Rough figures, taken from calculations and perturbed at random.

For the ε(0/2-) − E_v for Si on As's site next to a vacancy of Ga in zinc-blende GaAs (F-43m) (remark: Si_As–v_Ga(0) can rearrange into a lower defect; Si_As–v_Ga can rearrange into a lower defect), the approximate HSE06 value is about 0.5 eV.
Applied to the vacancy–Y complex (VO–YLa) in hexagonal La2O3, approximate HSE06 gives the binding energy of the complex for neutral pair from neutral constituents (energy released on pairing) as 0.2 eV.
Going by approximate HSE06, the binding energy of the complex for neutral pair from neutral constituents (energy released on pairing) for the Y–Si complex (YHf–SiHf) in monoclinic HfO2 (#14) should be about 0.42 eV.
Property: segregation energy relative to bulk silicon; system: Sn in place of Ge or Si at the interface of Si0.5Ge0.5 on Si(110) (1.19×10¹⁴ per cm²) (remark: the alloy is an ordered stand-in); approximate r2SCAN value: 0.04 eV.
The predicted E_c − ε(3+/2+) for O-site C (CO) in HfO2 (#29), using approximate HSE06, is about 2.81 eV.
